Machine-learning estimates, not calculations

alpha-Al2O3 [R-3c], nearest-neighbor pair of a silicon atom occupying an aluminum site and niobium at an aluminum site | estimated HSE06 (remark: shallow levels aren't counted) | transition level above valence band (-2/-3) 7.79 eV
HfO2 [Pca21], substitutional Y on the Hf sublattice paired with a missing Hf atom | ML-estimated HSE06 (remark: shallow levels aren't counted) | location of ε(-2/-3) above the valence band edge 2.01 eV